Estimates for ideal, clean interfaces

ScPd3(111) [Pm-3m]/Zr3O(0001) [R-3c] interface by ML-predicted r2SCAN+rVV10 → ideal work of separation 3.93 J m-2
PtP2(100) [Pa-3]/Pb2ZrTiO6(110) [I4mm] [perovskite (100)] interface by ML-predicted r2SCAN+rVV10 → ideal work of separation 1.3 J m-2
SnS2(0001) [P-3m1]/Cu2CdSiTe4(001) [I-42m] interface by ML-predicted r2SCAN+rVV10 → ideal work of separation 0.32 J m-2
Pm-3m Ti3InN(110) on Fm-3m LaTe(100) by ML-predicted r2SCAN+rVV10 → ideal work of separation 1.75 J m-2
NbSi2(10-10) [P6_222]/LaMg3(111) [Fm-3m] interface by ML-predicted r2SCAN+rVV10 → ideal work of separation 2.79 J m-2
Ti2InN(10-10) [P6_3/mmc]/MnGa(001) [P4/mmm] interface by ML-predicted r2SCAN+rVV10 → ideal work of separation 2.05 J m-2
Zr3GeO8(101) [I-42m]/Ar(100) [Fm-3m] interface by ML-predicted r2SCAN+rVV10 → ideal work of separation 0.17 J m-2
Pm-3m BaZrO3(100) on Pbca ZnSb(010) by ML-predicted r2SCAN+rVV10 → ideal work of separation 0.56 J m-2
YSi2(10-11) [P6/mmm]/ZrSiSe(001) [P4/nmm] interface by ML-predicted r2SCAN+rVV10 → ideal work of separation 0.5 J m-2
Im-3m Nb(100) on I4/mmm Pt2Si(101) by ML-predicted r2SCAN+rVV10 → ideal work of separation 4.12 J m-2
MoO2(100) [P2_1/c]/ZnSnF6(01-12) [R-3] interface by ML-predicted r2SCAN+rVV10 (remark: this method failed a lab check: work of separation) → ideal work of separation 1.37 J m-2
P4/mmm Ca3BN3(110) on C2/m As2Te3(100) by ML-predicted r2SCAN+rVV10 → ideal work of separation 0.53 J m-2
V3B2(110) [P4/mbm]/Nb3S4(10-10) [P6_3/m] interface by ML-predicted r2SCAN+rVV10 → ideal work of separation 3.18 J m-2
Ag3PSe4(010) [Pmn2_1]/La2O3(0001) [P-3m1] interface by ML-predicted r2SCAN+rVV10 → ideal work of separation 0.66 J m-2
R-3m Bi4Te3(10-14) on Fm-3m K2O(111) by ML-predicted r2SCAN+rVV10 → ideal work of separation 0.35 J m-2
Im-3m Ir3Ge7(100) on Fm-3m BaS(100) by ML-predicted r2SCAN+rVV10 (remark: this method failed a lab check: work of separation) → ideal work of separation 0.78 J m-2
P42/mnm RuO2(100) on Fm-3m CaS(100) by ML-predicted r2SCAN+rVV10 (remark: this method failed a lab check: work of separation) → ideal work of separation 0.67 J m-2
Na2S5(110) [Pnma]/KMgF3(100) [Pm-3m] interface by ML-predicted r2SCAN+rVV10 → ideal work of separation 0.36 J m-2
P6/mmm YB2(10-11) on P-3m1 AgScSe2(10-12) by ML-predicted r2SCAN+rVV10 (remark: this method failed a lab check: work of separation) → ideal work of separation 1.35 J m-2
Cmcm CaAg(010) on Pm-3m ErMg(100) by ML-predicted r2SCAN+rVV10 → ideal work of separation 1.38 J m-2
FeNi(001) [P4/mmm]/SrSnO3(001) [Pnma] interface by ML-predicted r2SCAN+rVV10 (remark: this method failed a lab check: work of separation) → ideal work of separation 2.81 J m-2
Tc(0001) [P6_3/mmc]/KNdS2(0001) [R-3m] interface by ML-predicted r2SCAN+rVV10 (remark: this method failed a lab check: work of separation) → ideal work of separation 0.47 J m-2
Yb(100) [Fm-3m]/Nd(0001) [P6_3/mmc] interface by ML-predicted r2SCAN+rVV10 → ideal work of separation 1.49 J m-2
YSi2(11-20) [P6/mmm]/TaN(10-10) [P-6m2] interface by ML-predicted r2SCAN+rVV10 → ideal work of separation 1.51 J m-2
ZrRh3(100) [Pm-3m]/TaNi2(112) [I4/mmm] interface by ML-predicted r2SCAN+rVV10 → ideal work of separation 5.13 J m-2
AlB2(0001) [P6/mmm]/BiTaO4(100) [Pnna] interface by ML-predicted r2SCAN+rVV10 (remark: this method failed a lab check: work of separation) → ideal work of separation 1.83 J m-2
Tm(10-10) [P6_3/mmc]/KPrO2(10-14) [R-3m] interface by ML-predicted r2SCAN+rVV10 (remark: this method failed a lab check: work of separation) → ideal work of separation 0.95 J m-2
Mo(100) [Im-3m]/AuZn(111) [Pm-3m] interface by ML-predicted r2SCAN+rVV10 → ideal work of separation 3.59 J m-2
Fe(110) bonded to rock salt-structured HfN(001) by ML-predicted r2SCAN+rVV10 (remark: this method has passed no lab check, and failed one on pairs that react) → ideal work of separation 3.14 J m-2
P-421c Pd4S(110) on Pc Ag2ZnSiO4(010) by ML-predicted r2SCAN+rVV10 (remark: this method failed a lab check: work of separation) → ideal work of separation 2.27 J m-2
CoSn2(100) [I4/mcm]/SnO(001) [P4/nmm] interface by ML-predicted r2SCAN+rVV10 (remark: this method failed a lab check: work of separation) → ideal work of separation 0.44 J m-2
Bi(0001) [R-3m]/Ir2P(110) [Fm-3m] interface by ML-predicted r2SCAN+rVV10 → ideal work of separation 1.4 J m-2